Crystal  Method  Remark  Electron barrier from the first layer into the second [eV]
ZnTe/MgS heterostructure, (001) orientation, at the in-plane lattice constant of ZnTe  ML-HSE06+SOC  this method failed a lab check  -0.12
Hg$_{0.125}$Cd$_{0.875}$S/Hg$_{0.3125}$Zn$_{0.6875}$Se$_{0.1875}$Te$_{0.8125}$ heterostructure, (110) orientation, at the in-plane lattice constant of ZnTe  ML-HSE06+SOC  this method failed a lab check  0.63
Al$_{0.3125}$Ga$_{0.6875}$N/In$_{0.0625}$Al$_{0.6875}$Ga$_{0.25}$N heterostructure, (0001) orientation, at the in-plane lattice constant of AlN  ML-HSE06+SOC  this method failed a lab check  0.21
GaN/In0.0625Al0.9375N on In0.125Al0.875N(0001)  ML-HSE06+SOC  this method failed a lab check  0.99
In$_{0.1875}$Ga$_{0.8125}$As$_{0.4375}$Sb$_{0.5625}$/Al$_{0.6875}$Ga$_{0.3125}$As$_{0.25}$Sb$_{0.75}$ heterostructure, (110) orientation, at the in-plane lattice constant of GaSb  ML-HSE06+SOC  this method failed a lab check  0.92
In$_{0.5625}$Al$_{0.4375}$As$_{0.9375}$P$_{0.0625}$/Ge$_{0.90625}$Sn$_{0.09375}$ heterostructure, (110) orientation, at the in-plane lattice constant of In$_{0.125}$Ga$_{0.875}$As  ML-HSE06+SOC  this method failed a lab check  -0.22
GaAs/Al0.75Ga0.25As on InAs(110)  ML-HSE06+SOC  this method failed a lab check  0.72
GaSb/In$_{0.125}$Ga$_{0.875}$As$_{0.25}$Sb$_{0.75}$ heterostructure, (001) orientation, at the in-plane lattice constant of In$_{0.75}$Al$_{0.25}$As  ML-HSE06+SOC  this method failed a lab check  -0.36
In$_{0.0625}$Ga$_{0.9375}$As$_{0.5}$Sb$_{0.5}$/In$_{0.25}$Al$_{0.75}$As heterostructure, (001) orientation, at the in-plane lattice constant of AlP$_{0.75}$Sb$_{0.25}$  ML-HSE06+SOC  this method failed a lab check  0.02
CdS$_{0.625}$Te$_{0.375}$/In$_{0.6875}$Al$_{0.3125}$As heterostructure, (001) orientation, at the in-plane lattice constant of InP  ML-HSE06+SOC  this method failed a lab check  0.13
In$_{0.125}$Ga$_{0.875}$As/Zn$_{0.125}$Mg$_{0.875}$S heterostructure, (110) orientation, at the in-plane lattice constant of GaAs  ML-HSE06+SOC  this method failed a lab check  0.58
Cd$_{0.0625}$Zn$_{0.9375}$O/Al$_{0.625}$Ga$_{0.375}$N heterostructure, (10$\bar{1}$0) orientation, at the in-plane lattice constant of GaN  ML-HSE06+SOC  this method failed a lab check  1.16
AlP$_{0.75}$Sb$_{0.25}$/In$_{0.4375}$Ga$_{0.5625}$P heterostructure, (110) orientation, at the in-plane lattice constant of GaAs$_{0.75}$P$_{0.25}$  ML-HSE06+SOC  this method failed a lab check  0.43
Si$_{0.25}$Ge$_{0.75}$/Si$_{0.15625}$Ge$_{0.84375}$ heterostructure, (110) orientation, at the in-plane lattice constant of Sn  ML-HSE06+SOC  this method failed a lab check  -0.01
In0.25Ga0.75As/AlAs on In0.4375Al0.5625P(001)  ML-HSE06+SOC  this method failed a lab check  0.32
In0.875Ga0.125As0.75P0.25/In0.5625Ga0.4375As0.75Sb0.25 on In0.125Ga0.875Sb(110)  ML-HSE06+SOC  this method failed a lab check  0.06
InSb/Al$_{0.4375}$Ga$_{0.5625}$Sb heterostructure, (110) orientation, at the in-plane lattice constant of In$_{0.375}$Al$_{0.625}$Sb  ML-HSE06+SOC  this method failed a lab check  0.23
Zn$_{0.5625}$Cd$_{0.4375}$Se/In$_{0.875}$Ga$_{0.125}$Sb heterostructure, (001) orientation, at the in-plane lattice constant of Zn$_{0.625}$Cd$_{0.375}$Se  ML-HSE06+SOC  this method failed a lab check  0.07
GaP0.75Sb0.25/In0.125Al0.875As0.9375Sb0.0625 on GaAs0.6P0.4(001)  ML-HSE06+SOC  this method failed a lab check  -0.36
GaSb/In0.25Al0.75As0.5625Sb0.4375 on InP(001)  ML-HSE06+SOC  this method failed a lab check  0.06
In$_{0.9375}$Al$_{0.0625}$As$_{0.25}$P$_{0.75}$/In$_{0.4375}$Al$_{0.5625}$As heterostructure, (001) orientation, at the in-plane lattice constant of InP  ML-HSE06+SOC  this method failed a lab check  0.35
Si$_{0.09375}$Ge$_{0.90625}$/Zn$_{0.8125}$Mg$_{0.1875}$S$_{0.4375}$Se$_{0.5625}$ heterostructure, (001) orientation, at the in-plane lattice constant of InP  ML-HSE06+SOC  this method failed a lab check  0.38
In$_{0.125}$Al$_{0.875}$As$_{0.25}$P$_{0.75}$/Al$_{0.5}$Ga$_{0.5}$P heterostructure, (001) orientation, at the in-plane lattice constant of GaP  ML-HSE06+SOC  this method failed a lab check  0.25
InAs/CdS$_{0.0625}$Se$_{0.9375}$ heterostructure, (110) orientation, at the in-plane lattice constant of AlAs$_{0.1875}$Sb$_{0.8125}$  ML-HSE06+SOC  this method failed a lab check  0.26